Formula, Symmetry, Functional, low-frequency dielectric constant
trigonal Mg₃Al₄Te₅Se₆, "P31m, no. 157", ML-r2SCAN and r2SCAN+rVV10, 10.8
monoclinic MgAl₂SiO₆, "C2/m, no. 12", ML-r2SCAN and HSE06, 8.1
orthorhombic MnFeGaO₄, "Imma, no. 74", ML-r2SCAN+U and HSE06, 13.7
Sr2In2O5, P21/m, ML-DFT-r2SCAN, 12.5
rhombohedral LaAg₃Se₃, "R3̄, no. 148", ML-DFT-r2SCAN, 16.1
Ra4Ni2Hf5TiO18, Ama2, ML-DFT-r2SCAN, 28.2
triclinic Dy₂Cu(SO₄)₂(TeO₃)₂, "P1̄, no. 2", ML-r2SCAN and HSE06, 9.2
monoclinic RaBON, "P2₁/c, no. 14", ML-DFT-r2SCAN, 12.9
CaBeSe2, Cm, ML-DFT-r2SCAN, 10.6
tetragonal Pb₃TiS₅, "I4/mcm, no. 140", ML-r2SCAN and r2SCAN+rVV10, 52.6
rhombohedral SmCO₃, "R3̄m, no. 166", ML-r2SCAN and r2SCAN+rVV10, 12.5
monoclinic InY₇N₈, "Cm, no. 8", ML-r2SCANh, 39.4
cubic Rb₂MnF₆, -, ML-r2SCAN+U and HSE06, 4.65
Ba2SrCa2Zn2Se7, P-1, ML-r2SCAN+rVV10 and HSE06, 12.3
tetragonal Ba₂LaSi₂O₂N₂F₅, "I4̄, no. 82", ML-DFT-r2SCAN, 12.9
tetragonal LaBiO₂Se, "I4mm, no. 107", ML-DFT-r2SCAN, 84
monoclinic CuP₃S₆, "C2, no. 5", ML-r2SCAN and r2SCAN+rVV10, 11.2
triclinic Te₂PtW₁₀Se₁₆S₄, "P1̄, no. 2", ML-r2SCAN and r2SCAN+rVV10, 12.7
hexagonal BaSr₃Mn₄O₁₂, "P6̄m2, no. 187", ML-r2SCAN+U and HSE06, 31.7
triclinic ZrH₆Pb₂C₅O₈, "P1̄, no. 2", ML-DFT-r2SCAN, 10.1
MgMnSiO₄ olivine, -, ML-r2SCAN+U and HSE06, 8.0
Rb2CdSnSe4, I-42m, ML-HSEsol, 8.4
rhombohedral Li₂BiPaO₆, "R3̄, no. 148", ML-r2SCAN and HSE06, 20.6
BaMg3TiN4, Cm, ML-DFT-r2SCAN, 16.7
Ba2(O2)F2, P21/c, ML-DFT-r2SCAN, 9.5
rhombohedral YMoN₃, "R3c, no. 161", ML-DFT-r2SCAN, 49.3
monoclinic ZnCN₂, "P2₁, no. 4", ML-r2SCANh, 7.2
monoclinic SbTaO₅, "Cc, no. 9", ML-DFT-r2SCAN, 19.9
monoclinic Mg₂Co(PO₄)₂, "P2₁/c, no. 14", "ML-r2SCAN+U, with HSE06's ε∞", 6.06
rhombohedral Cs₂NaRh₃F₁₂, "R3̄m, no. 166", ML-DFT-HSE06, 6.01
tetragonal BaHBr, "P4/nmm, no. 129", ML-DFT-r2SCAN, 9.0
tetragonal Ca₄As₂Te, "I4/mmm, no. 139", ML-r2SCANh, 21.4